Estimates, from a fitted model

For each compound: ML-estimated formation enthalpy [eV/atom]; ML-estimated thermal conductivity [W/(cm K)]; ML-estimated highest zone-centre phonon frequency [cm^-1]; ML-estimated atomic volume [Å³]; ML-estimated T_m [K]
Ho3LaAl3Pb9, -0.42, 0.13, 230, 26.5, 1107
Cu0.53Fe0.54Al0.0615Cr1.9885Se4, -0.65, 0.019, 310, 19.86, 1314
O25P9V [I-4, No. 82], -2.3, 0.040, 1400, 12.92, 886
Cs0.95K0.05O1.87 [I4/mmm], -1.0, 0.009, 1100, 24.6, 719
Ce3N2O8I, -2.3, 0.016, 1200, 15.11, 1440
TeOF4, -1.8, 0.017, 930, 15.29, 388
LuFO, -4.2, 0.057, 550, 12.65, 2412
AgO2, 0.08, 0.14, 730, 12.13, 875
Ni3As, -0.32, 0.14, 300, 11.69, 1216
Co3O10PbTb3, -2.4, 0.022, 630, 11.59, 1758
Sn2Sr, -0.53, 0.022, 160, 32.0, 1144
Ag2Rb2Te5Tl6, -0.45, 0.0030, 140, 33.5, 796
Pr3Si, -0.48, 0.070, 190, 28.7, 1407
BaC2O6Zn, -2.1, 0.019, 1400, 12.28, 1205
BiS0.7Te0.3I, -0.35, 0.0058, 270, 32.4, 801
O14Sb4Sr2Te, -2.0, 0.022, 790, 14.32, 1537